formula & space group & case & method & remark & result \\
\hline
Sr3Te2O9 & P63/mmc & - & ML-r²SCAN & - & hole eff. mass 2.2 m0 \\
Sc2GeS4 & Fd-3m & - & ML-r²SCAN & - & shear modulus G 17 GPa \\
KMn2Ir4Si8O24 & #3 & neutral oxygen vacancy (VO), O-rich & ML-r²SCAN & - & defect formation enthalpy ΔH_f 3.9 eV \\
amorphous La49Y35Fe16 oxide & - & - & ML-r2SCAN+rVV10 & a learned potential made the glass & formation energy -3.5 eV per atom \\
baddeleyite-structured ZrO2(−111)/Mo(110) interface & - & - & ML-r2SCAN+rVV10 & this method failed a lab check & W_sep 1.9 J m-2 \\
Rb2InI3F2 & P4/mmm & - & ML-r2SCAN+rVV10 & - & predicted E_gap 2.0 eV \\
UVAg7Te9O30 & #14 & oxygen vacancy (Vac_O) & ML-HSE06 & further charges may be stable & (0/+1) charge transition level above the VBM 1.3 eV \\
Be8SeSO14 & #31 & - & ML-r²SCAN & - & ε(0) 7 \\
CsSbBrF3 & #2 & antimony vacancy (VSb) & ML-DD-RSH-CAM & further charges may be stable & (0/+1) charge transition level above the VBM 2.3 eV \\
non-crystalline Ge28Ag16S32Te24 & - & - & ML-r2SCAN with HSE06's shift & a learned potential made the glass; this method failed a lab check & predicted optical gap E_opt from Tauc extrapolation 0.8 eV \\
CrB2O6 & #72 & - & ML-HSE06 & - & predicted E_gap 2.9 eV \\
B2O3(01−11)/RuAl(110) interface & - & - & ML-r2SCAN+rVV10 with HSE06 band edges & - & Φ_Bn 3.3 eV \\